* orthorhombic As4Ca2Li4Th (Immm): ML-HSE06 estimated E_gap 0.84 eV
* orthorhombic ErMg4Ni3Sc3 (Pnma): ML-r2SCAN (remark: without LO-TO splitting) highest optical phonon frequency at Γ 287 cm-1
* MoSSe monolayer (S side down)/Sb (0001) interface: ML-r2SCAN+rVV10 rigid work of separation 0.26 J/m²
* amorphous SiO2–HfO2 dielectric stack incorporating a layer of Dy–Ca–O with cation fractions of 50% Dy and 50% Ca: ML-r2SCAN (remark: a learned potential made the glass; this method failed a lab check; the HfO2 is largely crystalline) threshold voltage shift ΔV_th -0.668 V
* monoclinic Na5P3Sn (P2_1/c), (101)-oriented surface: ML-r2SCAN+rVV10 ionization potential 3.12 eV
* α-CaF2 (110) deposited on cubic Ge (110): ML-r2SCAN+rVV10 (remark: this method failed a lab check) work of separation 0.51 J/m²
* tetragonal MoO12W4 (I4/mmm): ML-r2SCAN estimated E_gap 0.00 eV
* tetragonal LuNiOSb (P4/nmm), (110)-oriented surface: an ML model of the study of adsorption in HSE06+D4 (starting from r2SCAN's structures) ΔE_H* (HSE06+D4) -0.48 eV
* a-Si0.98Mg0.02OxNy (N/(N+O) = 0.2): an ML model of a learned potential ρ 2.43 g/cm^3
* amorphous Hf45W38Si17 oxide: ML-r2SCAN (remark: a learned potential made the glass) static dielectric constant ε_0 10.7
* PtTe2 monolayer/TiS2 interface: ML-r2SCAN+rVV10 rigid work of separation 0.31 J/m²
* GaSb0.4375As0.5625–GaP0.4375As0.5625 heterointerface, strained to GaP (110): ML-HSE06 + spin-orbit coupling (remark: this method failed a lab check) conduction-band offset (GaAs0.5625P0.4375 minus GaAs0.5625Sb0.4375) 0.43 eV